Surrogate-model predictions

According to surrogate HSE06, the 1NN complex of the Cu_Hf substitutional defect with an extra N atom between lattice sites in m-HfO2 has a binding energy for Cu_Hf(-3) + N_i(-3) → Cu_Hf–N_i(-6) of -1.06 eV.